SrAgTeF (P4/nmm), (102) surface, from the bulk band edges; ML-HSE06; ionization potential: 4.59 eV